Machine-learning estimates, not calculations

crystal & space group & system & functional & migration barrier [eV] \\
\hline
4H-carborundum & P6$_{3}$mc, #186 & V$_\text{C}$-mediated Sr$_\text{C}$ diffusion, -2 charge state & ML-r2SCAN & 4.67 \\